{"formula": "La3MoN5", "sg": "Cm, #8", "xc": "ML-r2SCAN", "m*_DOS,h [m_0]": 3.7}
{"formula": "Al2(SeO3)3", "sg": "P63/m", "xc": "ML-r2SCAN", "m*_DOS,h [m_0]": 16}
{"formula": "C13H13Cs3O", "sg": "Pc, #7", "xc": "ML-r2SCAN+rVV10", "m*_DOS,h [m_0]": 10}
{"formula": "RbNaGeSe2Te", "sg": "C2/m, #12", "xc": "ML-r2SCAN+rVV10", "m*_DOS,h [m_0]": 2.0}
{"formula": "Na3CaB5S10", "sg": "P-1, #2", "xc": "ML-r2SCAN", "m*_DOS,h [m_0]": 5}
{"formula": "Al3BC3", "sg": "R3c, #161", "xc": "ML-r2SCAN", "m*_DOS,h [m_0]": 3.5}
{"formula": "Cs6H2Br3Cl", "sg": "C2/m", "xc": "ML-r2SCAN+rVV10", "m*_DOS,h [m_0]": 15}
{"formula": "BaSc2S4", "sg": "Pnma, #62", "xc": "ML-r2SCAN", "m*_DOS,h [m_0]": 1.2}